Estimated by a model fitted to DFT

Calculations on Mn migration by the vacancy mechanism in SiC [F-43m] (3C, on Si's site, paired with a vacancy of Si, charge +1) with estimated r2SCAN meta-GGA yield a migration barrier of 6.12 eV.